Machine-learning estimates, not calculations

HfZrO4 in Pc, +2 state of Te(i), ordered ferroelectric by ML-estimated r2SCAN → diffusion barrier 1.63 eV
B1 MgO, complex of the Te-on-O substitution and Ga substituting for Mg at nearest-neighbour separation by ML-estimated HSE06 (remark: shallow levels aren't counted) → +2/+1 charge-state transition energy above the VBM 0.97 eV
c-In2O3, rhenium in place of one indium atom next to a beryllium atom at an interstitial site by ML-HSE06 (remark: shallow levels aren't counted) → ε(+2/+1) measured down from the conduction band edge 0.17 eV
zinc-blende BAs, interstitial Ta atoms in the -1 charge state by ML-r2SCAN → hopping barrier for long-range diffusion 2.56 eV
β-Ga2O3, nearest-neighbour configuration of the C interstitial and the P-on-Ga substitution by estimated HSE06 → binding energy (positive if they attract) (between neutral defects) 1.7 eV
SiGe, ordered as zinc blende (the real alloy is random), interstitial K and the Sn-on-Ge substitution side by side by ML-predicted HSE06 → binding energy (positive if they attract) (Sn_Ge(0) + K_i(+1) → Sn_Ge–K_i(+1)) 0.11 eV
zinc-blende GaP, complex of indium at a gallium site and zinc at a gallium site by ML-predicted HSE06 → binding energy (positive if they attract) (Fermi level at the valence band's top) 0.01 eV
Cu2O in Pn-3m, substitutional Na on the Cu site adjacent to a single F atom replacing O by ML-predicted HSE06 (remark: shallow levels aren't counted) → ε(0/-1) measured down from the conduction band edge 0.96 eV
4H-SiC in P63mc, N on Si's site next to O on C's site by ML-estimated HSE06 → energy released by the reaction N_Si(0) + O_C(0) → N_Si–O_C(0) 3.01 eV
quartz (SiO2) in #154, pair made of a substitutional beryllium impurity at the silicon site and the vanadium interstitial by surrogate HSE06 → binding energy (positive if they attract) (Be_Si(0) + vanadium_i(+2) → Be_Si–vanadium_i(+2)) 2.89 eV
HfO2, Y on the Hf site paired with a Hf vacancy, q = -5, polar orthorhombic by ML-r2SCAN → migration barrier 2.86 eV
diamond cubic Si in Fd-3m, single Pd atom replacing Si paired with one Pt atom in place of a host Si atom at nearest-neighbour distance by ML-predicted HSE06 → E_B (neutral) 1.22 eV